monolayer GeS on Pd(100) was studied in ML-r2SCAN+rVV10 with HSE06 band edges (remark: this method failed a lab check), where its φBn equals 0.99 eV.
Within ML-r2SCAN+rVV10 with HSE06 band edges, a RuO2 (110) contact to ML MoSe2 (remark: this method failed a lab check) is found to have a φBn of 1.40 eV.
Within ML-r2SCAN+rVV10 with HSE06 band edges, an Ag (100) contact to ML GeS (remark: this method failed a lab check) is found to have a φBn of 0.78 eV.
monolayer ZrS2 on Ag(100) was studied in ML-r2SCAN+rVV10 with HSE06 band edges (remark: this method failed a lab check), where its φBn equals 0.31 eV.
Within ML-r2SCAN+rVV10 with HSE06 band edges, a VN (100) contact to ML TiS3 (remark: this method failed a lab check) is found to have a φBn of 0.11 eV.
Within ML-r2SCAN+rVV10 with HSE06 band edges, a W (111) contact to ML GeSe (remark: this method failed a lab check) is found to have a φBn of 1.10 eV.
Within ML-r2SCAN+rVV10 with HSE06 band edges, a Pb (110) contact to ML arsenene (remark: this method failed a lab check) is found to have a φBn of 0.57 eV.
monolayer WSSe (S side down) on Td-WTe2 was studied in ML-r2SCAN+rVV10 with HSE06 band edges (remark: this method failed a lab check), where its φBn equals 0.59 eV.
a PtTe contact to ML BiOCl was studied in ML-r2SCAN+rVV10 with HSE06 band edges (remark: this method failed a lab check), where its φBn equals 0.15 eV.
a Sc (0001) contact to ML arsenene was studied in ML-r2SCAN+rVV10 with HSE06 band edges (remark: this method failed a lab check), where its φBn equals 1.18 eV.
Within ML-r2SCAN+rVV10 with HSE06 band edges, an Ir (111) contact to ML GeS (remark: this method failed a lab check) is found to have a φBn of 1.02 eV.
Within ML-r2SCAN+rVV10 with HSE06 band edges, monolayer BiOBr on HfTe2 (remark: this method failed a lab check) is found to have a φBn of 0.00 eV.